Estimated by a model fitted to DFT

With ML-predicted r2SCAN+rVV10, we obtain for I4/mmm Hf3Te2(001) on Pm-3m RuAl(100) a work of separation of 2.1 J m-2.